ML estimates (not calculations)

We ran ML-r2SCAN on hexagonal B3Cu2In3 (P-62m, No. 189) and found that its 450 nm reflectance is 66 %.

When rhombohedral Sc4Ge3 (R-3m, No. 166) is calculated with ML-r2SCAN+rVV10, the visible transmittance T_vis at a film thickness of 10 nm is 26 %.

We ran ML-r2SCANh on tetragonal CrZr7Ga8O32 (I-42m, No. 121) and found that its density is 5.7 g/cm3.

When cubic HfTiCoIr (F-43m, No. 216) is calculated with ML-r2SCAN, the ε2 at 0.5 eV excluding the intraband (Drude) term is 50.

When triclinic Ba2YMg3Ga4 (P-1, No. 2) is calculated with ML-r2SCAN, the DOS at the Fermi level is 0.49 per eV per atom.

When monoclinic CaCuAu4 (C2/m, No. 12) is calculated with ML-r2SCAN, the lowest unscreened intraband plasma energy over electric-field directions is 4.6 eV.

We ran ML-r2SCAN+rVV10 on PbFCl-type LaSF (temperature: 300 K) and found that its heat-capacity-weighted mean anharmonic linewidth relative to frequency (%) is 2.2.

We ran ML-HSE06 on monoclinic AgAlCl4(001) surface (P21/c, No. 14) (from the bulk band edges) and found that its conduction band minimum below the vacuum level is 3.0 eV.